These notes report only estimates from a machine-learned model of what the named methods would give, not calculations or measurements. Some random noise has been added.

The ML-r2SCAN data give the bulk-to-interface transfer energy (dopant energy at the best interface site minus that in the semiconductor) for one Nb atom in an interstitial position sitting between the Ti (hcp) film and the Ge (110) surface (remark: an idealized interface) as -3.66 eV.
[ML-HSE06] The Eb for neutral pair from neutral constituents (positive if bound) for the Vac_O-Pt_Sc associate in cubic Sc2O3 is 1.5 eV.
The ML-r2SCAN data give the bulk-to-interface transfer energy (dopant energy at the best interface site minus that in the semiconductor) for the Se-on-Si substitution at the Mo/SiGe (110) interface (remark: an idealized interface) as -2.47 eV.
The predicted film-substrate work of separation (including relaxation, with the impurity remaining on the surface where it is more stable) for the Nb (110)/MgO (001) interface with 7.1 atoms of Cl per square nanometre (remark: this method failed a lab check: a work of adhesion's change between two substrates), using ML-r²SCAN+rVV10, is 0.5 J/m².
System: W (110) bonded to YF3 (001) with B at a dose of 1.0e15 cm^-2 in between (remark: this method failed a lab check: a work of adhesion's change between two substrates); functional: ML-r²SCAN+rVV10; impurity-modified work of separation: about 0.83 J/m².
For the RuAl (110)/Hf-ended SrHfO3 (101) junction incorporating 1.3e15 N atoms per square centimetre (remark: not checked against measurements), the relaxed work of separation expected from ML-r2SCAN is 0.5 J/m².
[ML-r²SCAN+rVV10] The relaxed work of separation (cost per unit area of detaching the film, with the impurity on the more favourable face) for the Ir (001)-on-LaAlO3 (11-20) interface carrying H impurities at 4.1e14 cm⁻² (remark: this method failed a lab check: a work of adhesion's change between two substrates) is 1.7 J/m².
Next is Na (110)/corundum-structured Al2O3 (0001) with O at a dose of 7.2e14 cm^-2 between film and substrate (remark: this method failed a lab check: a work of adhesion's change between two substrates), where ML-r²SCAN+rVV10 puts the relaxed separation work (lower of the values for leaving the impurity on the film or on the substrate) at 2.31 J/m².
